Machine-learning estimates, not calculations

compound, functional, work of separation per unit area [J m-2]
tetragonal WSi2 (110)/C15 ZrW2 (100), ML-r²SCAN+rVV10, 4.61
β′-NbRu (111)/delafossite PtCoO2 (01-12), ML-r²SCAN+rVV10, 3.26